According to ML-r2SCAN+rVV10 with HSE06 band edges, monolayer HfS2 on Cd(0001) (remark: this method failed a lab check) has a ΦBn of 0.23 eV.